Machine-learning estimates for possibly hypothetical materials.

ML-r2SCAN meta-GGA gives amorphous SiO2/HfO2 with an oxide layer of 50% Ge and 50% Zr, at 10.9×10¹⁴ cations/cm² (remark: a learned potential made the glass; this method failed a lab check; the HfO2 is largely crystalline) a threshold voltage shift of -0.08 V.

ML-r2SCAN+rVV10 with HSE06 band edges gives Sn(100) on ZrO2(−111) (baddeleyite structure) a Schottky barrier Φ_n of 1.3 eV.